Machine-learning estimates, not calculations

Within ML-HSE06, Li on Zr's site next to Na on Zr's site in baddeleyite (ZrO2) (remark: shallow levels aren't counted) is found to have a E(-4/-6) − E_VBM of 2.64 eV. Substitutional Y on the Zn sublattice beside a Si_O substitution in wurtzite ZnO was studied in surrogate HSE06 (remark: shallow levels aren't counted), where its transition level above valence band (+5/+3) equals 0.17 eV. Ag at a B site next to an O_N substitution in bulk hexagonal BN was studied in estimated HSE06 (remark: shallow levels aren't counted), where its thermodynamic +1/0 level above the valence band equals 0.5 eV. Within ML-predicted HSE06, Te occupying one O site next to substitutional Ti on the Zn site in InGaZnO4 [P2/m] (an ordered alloy) (remark: shallow levels aren't counted) is found to have a (+4/+2) level measured from the valence band maximum of 0.61 eV. Within ML-HSE06, Al substituting for Hf next to Si on the O site in monoclinic HfO2 (remark: shallow levels aren't counted) is found to have a ε(-2/-3) above the valence band maximum of 3.92 eV.